Surrogate-model predictions

surrogate HSE06 run on α-quartz SiO₂, S–Ga defect pair (S_O–Ga_O) finished: binding energy (positive if they attract) (Ga_O(+3) + S_O(0) → Ga_O–S_O(+3)) = 1.47 eV